{"formula": "Sr5Rh14Si10", "sg": "Fmmm", "xc": "ML-r²SCAN, from the Fermi surface", "direction-averaged plasma frequency [eV]": 2.80}
{"formula": "Er2BeSi2", "sg": "P4/mbm", "xc": "ML-r2SCAN", "plasma energy [eV]": 3.05}
{"formula": "Ag₂AuZn₄", "sg": "Cmmm, orthorhombic", "xc": "ML-r2SCAN", "plasma energy [eV]": 7.01}
{"formula": "LaPt₅", "sg": "P6/mmm, hexagonal", "xc": "ML-r2SCAN", "plasma energy [eV]": 4.94}
{"formula": "Gd₆O₁₂V", "sg": "R-3, rhombohedral", "xc": "ML-r2SCAN", "plasma energy [eV]": 0.85}
{"formula": "Ca₂Cu₃Ge₅Sn₅Sr", "sg": "P4/mmm, tetragonal", "xc": "ML-r2SCAN", "plasma energy [eV]": 4.33}
{"formula": "N₆₄Ta₆₃Y", "sg": "Fm-3m, cubic", "xc": "ML-r2SCAN", "plasma energy [eV]": 5.37}
{"formula": "AmCrS₃", "sg": "Pnma, orthorhombic", "xc": "ML-r2SCAN", "r2SCAN plasma frequency [eV]": 0.99}
{"formula": "Ca5LaY6Al4Ag", "sg": "Immm", "xc": "ML-r2SCAN", "plasma energy [eV]": 1.65}
{"formula": "B₃₂Cr₂₁Mn₃Y₈", "sg": "Pmmm, orthorhombic", "xc": "ML-r2SCAN", "plasma energy [eV]": 1.39}
{"formula": "Ba5B3N6", "sg": "Im-3m", "xc": "ML-r2SCAN", "r2SCAN plasma frequency [eV]": 1.74}
{"formula": "Bi₃Ir₄Mn₇", "sg": "C2/m, monoclinic", "xc": "ML-r2SCAN", "plasma energy [eV]": 2.20}
{"formula": "NbV5", "sg": "R-3c", "xc": "ML-r2SCAN", "plasma energy [eV]": 3.04}
{"formula": "Co₂FeZn", "sg": "P4/mmm, tetragonal", "xc": "ML-r2SCAN", "plasma energy [eV]": 5.42}
{"formula": "HgIn₃Pt₂", "sg": "Pn-3m, cubic", "xc": "ML-r²SCAN+rVV10", "plasma energy [eV]": 6.25}
{"formula": "Ca₂ClNiO₃", "sg": "P4/nmm, tetragonal", "xc": "ML-r²SCAN+U+rVV10", "plasma energy [eV]": 1.27}
{"formula": "MgZn14Sn", "sg": "Amm2", "xc": "ML-r2SCAN", "plasma energy [eV]": 7.20}
{"formula": "Pd₂PtSb", "sg": "F-43m, cubic", "xc": "ML-r2SCAN", "plasma energy [eV]": 6.80}
{"formula": "La5Y2Zn4Ag4", "sg": "I-43d", "xc": "ML-r2SCAN", "plasma energy [eV]": 1.95}
{"formula": "MgRhSn", "sg": "F-43m, cubic", "xc": "ML-r2SCAN", "plasma energy [eV]": 6.75}
{"formula": "AlLa₂Sb₃Zn₄", "sg": "P-4m2, tetragonal", "xc": "ML-r2SCAN", "plasma energy [eV]": 3.72}
{"formula": "Al₃RuSc", "sg": "Pm-3m, cubic", "xc": "ML-r2SCAN", "plasma energy [eV]": 3.28}
{"formula": "AgPtRuZn", "sg": "P3m1, trigonal", "xc": "ML-r2SCAN", "plasma energy [eV]": 5.37}
{"formula": "In₆Sr₂Zn", "sg": "P-3m1, trigonal", "xc": "ML-r2SCAN", "plasma energy [eV]": 4.91}